Properties predicted by machine learning for real and hypothetical materials

## amorphous Sb16Sn5Te62Se17
ML-r²SCAN results
remark: a learned potential made the glass
static dielectric constant: 38.8

## tetragonal strontium bismuth fluoride (Sr2BiF2) in I4/mmm, (103) face
ML-r2SCAN+rVV10 results
work function: 3.06 eV

## Be3Bi electrode on a-HfO2, with 4.5 O/nm² at the interface
ML-r²SCAN results
remark: a learned potential made the glass
unrelaxed work of separation: 3.40 J/m²

## orthorhombic neodymium palladium silicide (NdPd2Si) in Pnma, neutral Nd vacancy (V_{Nd}), Nd-rich limit
ML-r²SCAN results
formation energy: 3.53 eV

## Lu3Sc electrode on a-SiO2
ML-r²SCAN results
remark: a learned potential made the glass
unrelaxed work of separation: 3.91 J/m²

## monoclinic Re3O5(SeO4)2 in P2_1/c
ML-r2SCAN+rVV10 results
bulk modulus: 45.7 GPa

## tetragonal intermetallic VNi4Zn3 in P4/mmm
ML-r²SCAN results
shear modulus: 69 GPa

## W5Si3(110) (I4/mcm) on Cu2HgSiS4(110) (Pmn2_1)
ML-r2SCAN+rVV10 with HSE06 band edges results
remark: this method failed a lab check
electron barrier: 0.65 eV

## orthorhombic Ta7VSi2Rh2 in Ccce
ML-r²SCAN results
predicted band gap: 0.00 eV

## monoclinic ScMoSbO6 in Pc, native O interstitial (O_{i})
ML-DD-RSH-CAM results
remark: further charges may be stable
transition level above valence band (0/-1): 2.15 eV

## rhombohedral lanthanum yttrium oxide (La3YO6) in R-3, substitutional Cl on the O site (Cl_{O})
ML-HSE06 results
remark: further charges may be stable
transition level above valence band (+1/0): 4.88 eV

## monoclinic ruthenium gold phosphide (RuAu3P3) in P2_1/c
ML-r2SCAN+rVV10 results
formation energy: -0.23 eV per atom

## Ta–Bi–Al–Ti–O glass (22.02 at.% Ta, 7.13 at.% Bi, 0.93 at.% Al, 0.93 at.% Ti and 68.99 at.% O)
ML-r²SCAN results
remark: a learned potential made the glass
static dielectric constant: 21.3

## tetragonal intermetallic SrRhAl3 in P4/nmm
ML-r²SCAN results
plasma frequency: 3.75 eV

## glassy TiMoCuZr (atomic ratio Ti:Mo:Cu:Zr = 55:26:13:6)
ML-r²SCAN results
remark: a learned potential made the glass
density: 6.60 g/cm³

## In0.75Ga0.25As/In0.1875Al0.5625Ga0.25As0.375Sb0.625 on InP(001)
ML-HSE06 + SOC results
remark: this method failed a lab check
electron barrier from the first layer into the second: 1.12 eV